Estimated by a model fitted to DFT

| formula | space group | case | functional | result |
|---|---|---|---|---|
| zinc-blende SiGe | F-43m | C on Si's site next to Pt on Ge's site, an ordered alloy | ML-predicted HSE06 | binding energy (positive if they attract) (C_Si(0) + Pt_Ge(0) → C_Si–Pt_Ge(0)) 0.51 eV |
| cubic yttrium sesquioxide | Ia-3 | (Zn$_\text{Y}$ + Si$_\text{Y}$) complex | surrogate HSE06 | binding energy (positive if they attract) (between neutral defects) 4.7 eV |
| cubic carbon (C) | Fd-3m | (F$_\text{i}$ + Te$_\text{C}$) complex | surrogate HSE06 | binding energy (positive if they attract) (between neutral defects) 5.06 eV |
| zircon-type hafnium(IV) silicate | - | (Ga$_\text{Si}$ + Cd$_\text{Hf}$) complex | ML-HSE06 | binding energy (positive if they attract) (Cd_Hf(-1) + Ga_Si(-1) → Cd_Hf–Ga_Si(-2)) 0 eV |
| 4H-SiC | P63mc | P on C's site next to interstitial K | estimated HSE06 | binding energy (positive if they attract) (between neutral defects) -0.02 eV |
| beta-Ga2O3 | C2/m | vacancy of Ga next to interstitial N | ML-predicted HSE06 | binding energy (positive if they attract) (between neutral defects) 4.52 eV |
| h-boron nitride | - | (H$_\text{i}$ + Zr$_\text{B}$) complex | ML-HSE06 | binding energy (positive if they attract) (Zr_B(0) + H_i(-1) → Zr_B–H_i(-1)) 1.35 eV |
| monoclinic HfO2 | P21/c | Cu on Hf's site next to a vacancy of Hf | ML-estimated HSE06 | binding energy (positive if they attract) (between neutral defects) 1.24 eV |
| theta-aluminum(III) oxide | - | (K$_\text{Al}$ + Ge$_\text{Al}$) complex | estimated HSE06 | binding energy (positive if they attract) (Ge_Al(-1) + K_Al(-2) → Ge_Al–K_Al(-3)) -0.42 eV |
| CuAu-I ordered In$_{0.5}$Ga$_{0.5}$As | P-4m2 | (Si$_\text{Ga}$ + Cd$_\text{In}$) complex, ordered mixed crystal | ML-HSE06 | binding energy (positive if they attract) (between neutral defects) 0.93 eV |
| beta-Si3N4 | P63/m | La on Si's site next to P on Si's site | ML-predicted HSE06 | binding energy (positive if they attract) (Fermi level at mid-gap) 1.08 eV |
| HfZrO4 | Pc | Sc on Hf's site next to a vacancy of Zr, an ordered alloy | ML-estimated HSE06 | binding energy (positive if they attract) (Fermi level at the conduction band's bottom) -0.48 eV |